Estimated by a model fitted to DFT

We ran estimated HSE06 hybrid DFT on a pair made of a S atom occupying a C lattice site and a Cl atom occupying a C lattice site in 4H-SiC and found that its binding energy E_b (energy released on pairing) for Cl_C^{3+} + S_C^{2+} ⇌ (Cl_C–S_C)^{5+} is -2.42 eV.